{"formula": "Sr₂ThO₄", "sg": "Pbam", "xc": "ML-HSEsol", "predicted band gap [eV]": 4.98}
{"formula": "GaSO₃Cl₂F", "sg": "Cm", "xc": "ML-HSE", "predicted band gap [eV]": 6.05}